Crystal & Symmetry & Method & Phonon-limited resistivity at 300 K [μΩ cm] \\
\hline
VCr2 & Fd-3m & ML-r2SCAN & 25.6 \\